These calculated values have been blurred a little, so none is exact

{"formula": "GaN (gallium nitride)", "case": "B_Ga–N_i", "xc": "approximate DFT-HSE06", "transition level above valence band (+2/+1) [eV]": 0.87}
{"formula": "α-quartz silica", "sg": "P3221", "case": "Sn_Si–K_i", "xc": "approximate DFT-HSE06", "remark": "the host may rearrange around Sn_Si–K_i(-1)", "transition level above valence band (+1/-1) [eV]": 3.93}
{"formula": "sapphire (alumina)", "case": "Ge_Al–N_O", "xc": "approximate DFT-HSE06", "remark": "Ge_Al–N_O(+4) may not be converged", "transition level above valence band (+4/+2) [eV]": 0.91}
{"formula": "ZnO (zinc oxide)", "case": "Ag_Zn–S_O", "xc": "approximate DFT-HSE06", "transition level above valence band (0/-1) [eV]": 1.33}
{"formula": "polar orthorhombic hafnium oxide", "sg": "Pca21", "case": "La_Hf–Si_Hf", "xc": "approximate DFT-HSE06", "remark": "some electrons of La_Hf–Si_Hf(-3) may be the host's own", "transition level above valence band (-1/-3) [eV]": 5.1}
{"formula": "β-silicon nitride", "case": "C_N–Ge_Si", "xc": "approximate DFT-HSE06", "remark": "some electrons of C_N–Ge_Si(-3) may be the host's own", "transition level above valence band (-1/-3) [eV]": 5.02}
{"formula": "InGaZnO4 (IGZO)", "sg": "P2/m", "case": "F_O–Sn_In, ordered alloy", "xc": "approximate DFT-HSE06", "remark": "at or just beyond a band edge in HSE06", "transition level above valence band (+2/0) [eV]": 2.87}
{"formula": "AlN (aluminum nitride)", "case": "Ca_Al–Zn_Al", "xc": "approximate DFT-HSE06", "transition level above valence band (+1/0) [eV]": 0.46}